# Estimates from a network trained on simulations (not simulated directly)

Q: What does ML-HSE06 give for PbP2O6 (P-31m)?
A: The clamped-ion dielectric permittivity ε(∞) is 3.45.